Machine-learning estimates, not calculations

When Sr(111) bonded to ZrSi(210) is calculated with surrogate r²SCAN+rVV10 (remark: this method has passed no lab check, and failed one on pairs that react), the work of separation is 1.57 J/m².
We ran surrogate r²SCAN+rVV10 on a trigonal NiTe2(0001)/monoclinic NbAs2(001) junction and found that its work of separation is 1.59 J/m².
We ran surrogate r²SCAN+rVV10 on a cubic V3Sb(110)/trigonal Li2ZrF6(10-10) junction (remark: this method failed a lab check: work of separation) and found that its work of separation is 0.86 J/m².
When a tetragonal PdHg(101)/tetragonal RbAlF4(100) junction is calculated with surrogate r²SCAN+rVV10 (remark: this method failed a lab check: work of separation), the work of separation is 0.39 J/m².